Approximate values from a learned model for real and hypothetical materials (not simulated directly):

[ML-r2SCAN with HSE06 band edges] Zr3Si2 on an α-Ga2O3 (0001) substrate (remark: this method failed a lab check): electron barrier = 0.1 eV
[ML-HSE06 hybrid DFT] MnAg2Ge2Cl8 [P-1]: estimated band gap = 3.8 eV